Estimates, from a fitted model

For each compound: ML-estimated formation enthalpy [eV/atom]; ML-estimated volume per atom [Å³/atom]
S4 Si1 U1: -1.3 23
uranium aluminum carbide (U2AlC): -0.30 18.4
NpSeS5: -0.73 24
protactinium phosphide (PaP2): -1.2 19.3
S4 Si1 Th1: -1.6 24
Cs2NaThCl6: -2.4 33
K2ThSi2C2: -0.19 23
Am1 Br2 I3 Sr1: -1.9 37